Values estimated by a neural network for known or invented materials:

crystal, symmetry, method, r2SCAN high-frequency relative permittivity
H12O23, Cm, ML-r2SCAN, 2.33